Estimates, from a fitted model

Columns: ML-estimated low-frequency dielectric constant; ML-estimated bulk modulus [GPa]; ML-estimated thermal conductivity κ [W/(m K)]; ML-estimated melting point [K]
cobalt technetium fluoride CoTcF6, 5.7 21 2.50 910
O10P2Pb2Zn3, 16.4 72 1.55 1200
lanthanum calcium manganese oxide La0.43Ca0.57MnO3, 26.8 170 6.8 1900
beryllium magnesium oxide Be0.5Mg0.5O, 8.7 180 33.3 2400
AsKMgO4, 6.7 48 2.43 1300
copper nickel oxide Cu1.9Ni0.1O, 7.6 120 3.93 1500
CaCe2Ge3O12Pt, 12.9 130 2.33 1700
SmCoF6, 7.5 32 1.83 990
Pnma ScBr3, 7.4 16 1.64 970
rubidium manganese iron oxide RbMn0.08Fe0.92O2, 11.0 64 3.17 1500
NaBiMoTeSe8, 22.3 27 0.60 830
ZrTa2NiO8, 26.1 190 2.75 2100
nickel cobalt oxide Ni0.8Co0.2O, 12.3 190 14.4 2000
copper selenide Cu2Se7, 14.7 35 1.89 650
potassium titanium rhenium oxide K6Ti9Re2O25, 34.3 110 2.17 1500
calcium iron niobium oxide Ca2FeNbO6, 36.3 170 3.12 2100